Surrogate-model predictions:

With ML-r2SCAN+rVV10, we obtain for the (001) face of orthorhombic Cd$_{3}$Mg$_{3}$Na$_{4}$Te$_{8}$ in I222, no. 23 a valence band maximum below the vacuum level of 4.35 eV.
With ML-DFT-r2SCAN, we obtain for the (001) surface of Li2Ni(AsO4)(OH) in P21/c a valence band maximum below the vacuum level of 5.62 eV.
Calculations on the (010) face of orthorhombic InNaTe$_{2}$ in Pna2$_{1}$, no. 33 with ML-r2SCAN+rVV10 yield a valence band maximum below the vacuum level of 5.61 eV.
With ML-r2SCAN+rVV10, we obtain for the (130) surface of Ca2MgS3 in Immm a valence band maximum below the vacuum level of 5.13 eV.
With ML-r2SCAN+rVV10, we obtain for the (121) face of orthorhombic AgLi$_{3}$Se$_{2}$ in Ibam, no. 72 a valence band maximum below the vacuum level of 4.80 eV.
Calculations on the (113) face of monoclinic Ba$_{5}$K$_{2}$Nb$_{8}$O$_{26}$ in C2/m, no. 12 with ML-DFT-r2SCAN yield a valence band maximum below the vacuum level of 5.86 eV.
With ML-r2SCAN+rVV10, we obtain for the (001) face of triclinic Al$_{3}$BCl$_{24}$Rb$_{12}$ in P1, no. 1 a valence band maximum below the vacuum level of 6.17 eV.
Calculations on the (012) face of monoclinic Al$_{2}$SrTe$_{4}$ in P2/m, no. 10 with ML-r2SCAN+rVV10 yield a valence band maximum below the vacuum level of 5.45 eV.
Calculations on the (101) face of tetragonal gallium(III) arsenate in I4$_{1}$/amd, no. 141 with ML-DFT-r2SCAN yield a valence band maximum below the vacuum level of 7.94 eV.
With ML-DFT-r2SCAN, we obtain for the (010) face of orthorhombic AgO$_{5}$TiV in Pna2$_{1}$, no. 33 a valence band maximum below the vacuum level of 6.95 eV.
With ML-DFT-r2SCAN, we obtain for the (0001) surface of CsCl in P63mc a valence band maximum below the vacuum level of 5.93 eV.
With ML-DFT-r2SCAN, we obtain for the (10$\bar{1}$4) face of rhombohedral InNaSe$_{2}$ in R$\bar{3}$m, no. 166 a valence band maximum below the vacuum level of 5.47 eV.
Calculations on the (10$\bar{1}$0) face of hexagonal Ba$_{3}$H$_{5}$I in P$\bar{6}$m2, no. 187 with ML-r2SCAN+rVV10 yield a valence band maximum below the vacuum level of 4.77 eV.
Calculations on the (100) face of tetragonal BaLa$_{2}$Mg$_{4}$O$_{13}$Si$_{2}$Zn in I$\bar{4}$m2, no. 119 with ML-DFT-r2SCAN yield a valence band maximum below the vacuum level of 5.66 eV.
With ML-DFT-r2SCAN, we obtain for the (10$\bar{1}$) face of monoclinic B$_{2}$NbO$_{6}$Rb in Pc, no. 7 a valence band maximum below the vacuum level of 6.33 eV.
Calculations on the (0001) surface of NaSrVF6 in P-31c with ML-DFT-r2SCAN yield a valence band maximum below the vacuum level of 4.35 eV.